Crystal; Space group; Functional; Result
FeCo2N; #139; ML-r²SCAN, quasi-harmonic to first order; mean linear thermal expansion at 300 K by r2SCAN 9.8 10⁻⁶/K
Nb4W3; #139; ML-r²SCAN+rVV10, quasi-harmonic to first order; mean linear thermal expansion at 300 K by r2SCAN 5.6 10⁻⁶/K
CdGa2O4 (cadmium gallate); #148; ML-r²SCAN, quasi-harmonic to first order; mean linear thermal expansion at 300 K by r2SCAN 0.6 10⁻⁶/K
ZnPtO2; #166; ML-r²SCAN+U; mean linear thermal expansion at 300 K 8.0 ppm/K
Hf4Cr4Ni; P3m1; ML-r²SCAN, quasi-harmonic to first order; mean linear thermal expansion at 300 K by r2SCAN 9.1 10⁻⁶/K
BaYNiRh; #10; ML-r²SCAN; mean linear thermal expansion at 300 K 12.5 ppm/K
NiPt2; #63; ML-r²SCAN, quasi-harmonic to first order; mean linear thermal expansion at 300 K by r2SCAN 10.7 10⁻⁶/K
In3Ga5O12; #230; ML-r²SCAN; mean linear thermal expansion at 300 K 8.6 ppm/K
MgZn2SeO6; #15; ML-r²SCAN; mean linear thermal expansion at 300 K 6.6 ppm/K
Zn3InN3; #160; ML-r²SCAN; mean linear thermal expansion at 300 K 9.3 ppm/K
RaSiP9; I-43m; ML-r²SCAN, quasi-harmonic to first order; mean linear thermal expansion at 300 K by r2SCAN 9.6 10⁻⁶/K
Zr6Ag20P13; #174; ML-r²SCAN, quasi-harmonic to first order; mean linear thermal expansion at 300 K by r2SCAN 16.0 10⁻⁶/K